Estimates for ideal, clean interfaces

{"formula": "film of C2/m Ga2O3(100) on P3_121 Te(10-10)", "xc": "ML-r2SCAN+rVV10", "ideal work of separation (W_sep) [J/m2]": 0.3}
{"formula": "Cmcm ScSi(010) on Cmcm CaSO4(100)", "xc": "ML-r2SCAN+rVV10", "remark": "this method failed a lab check: work of separation", "ideal work of separation (W_sep) [J/m2]": 0.7}
{"formula": "film of F-43m InSb(100) on Fm-3m BaSe(100)", "xc": "ML-r2SCAN+rVV10", "ideal work of separation (W_sep) [J/m2]": 0.6}
{"formula": "Pm-3m Cu3Au(111) on Pnma SnSe(100)", "xc": "ML-r2SCAN+rVV10", "remark": "this method failed a lab check: work of separation", "ideal work of separation (W_sep) [J/m2]": 1.1}